Approximate values from a learned model for known or invented materials.

| crystal | space group | case | theory | remark | result |
|---|---|---|---|---|---|
| La₃Ge₄Si₂N₁₁ | P4bm | interstitial germanium (Geᵢ) | ML-DD-RSH-CAM | further charges may be stable | donor level (+/0) above Ev 3.06 eV |
| Zr₃Cd₃N (331) surface | Fd-3m | - | ML-DFT (r2SCAN) | - | workfunction 3.73 eV |
| Sc₂Ru₃IrSi₄ | P-4m2 | - | ML-DFT (r2SCAN) | - | free-carrier plasma frequency 4.38 eV |
| Sr₅CaGa₂RhO₁₂ | Pc | - | ML-DFT (r2SCAN) | - | predicted energy band gap 0.60 eV |